Surrogate-model predictions

An interstitial Cl atom immediately neighbouring an interstitial F atom in wurtzite GaN [P63mc] was studied in ML-HSE06 (remark: shallow levels aren't counted), where its transition level below conduction band (+1/0) equals 2.76 eV.

Within surrogate HSE06, hafnium in place of one magnesium atom paired with a vacant magnesium site in rock-salt MgO (remark: shallow levels aren't counted) is found to have a transition level below conduction band (-1/-2) of 0.02 eV.